1. SrTiN2(001)/TiN(100): ML-r²SCAN+rVV10 (remark: this method failed a lab check) work per unit area to separate the interface into two free surfaces 1.16 J/m²
2. melt-quenched amorphous gallium tin oxide (Sn/(Ga+Sn) = 0.48): ML-r²SCAN+rVV10 (remark: a learned potential made the glass) formation energy per atom -1.86 eV per atom
3. magnesium chromium vanadium selenide (MgCr2V2Se8) [Imm2]: ML-r2SCAN incompressibility 56 GPa
4. copper gold sulfide (CuAu31S16) [R-3m]: ML-HSEsol (remark: without LO-TO splitting) highest-frequency Γ mode without LO–TO splitting 413 1/cm
5. Ba3SrTe4 [Cmmm]: ML-r²SCAN+rVV10 (remark: without LO-TO splitting) highest-frequency Γ mode without LO–TO splitting 131 1/cm
6. barium ytterbium tantalum oxide (Ba2YbTaO6) [P21/c], (010)-oriented surface: ML-r2SCAN surface energy per unit area 1.21 J/m²
7. CoS2(100)/MoO3(100) stack: ML-r²SCAN+rVV10 with HSE06 band edges (remark: this method failed a lab check) barrier height Φ_Bn 0.29 eV
8. NaBiGe2Te4 [Fmm2]: ML-HSE06 estimated VBM–CBM gap 0.71 eV